Output of a DFT surrogate for possibly hypothetical materials (not first-principles results).

F on Se's site in BiIrSe (P213) was studied in ML-HSE (remark: further charges may be stable), where its E(+/0) - E_VBM equals 1.06 eV. amorphous In18S82 was studied in ML-r2SCAN+rVV10 (remark: a learned potential made the glass), where its ΔEf equals -0.19 eV per atom. Within ML-r2SCAN+rVV10, monolayer GeSe on TiTe2 is found to have a work of separation without relaxation of 0.33 J/m². tetragonal NaZnFeF₆ (I-4) was studied in ML-r2SCAN+U, where its effective mass of holes equals 14.4 mₑ. orthorhombic Ta₂GaCu₂Ir₂ (Pmma) was studied in ML-r²SCAN, where its plasma frequency ωp equals 3.36 eV. Co3RuGa4 (Pmmm) was studied in ML-r²SCAN, where its plasma frequency ωp equals 3.89 eV. orthorhombic ScTi₂O₄N (Cmcm) was studied in ML-r²SCAN, where its estimated energy gap equals 2.44 eV. Within ML-r²SCAN, F-terminated diamond (111) with a Mo₃Ga overlayer is found to have an interface energy E_int of -3.08 J/m².